Predictions of a model fitted to DFT for real and hypothetical materials (not simulated directly).

| compound | symmetry | method | plasma frequency [eV] |
|---|---|---|---|
| Pd4CuMnMgLiO12 | Cm | ML-r²SCAN | 0.78 |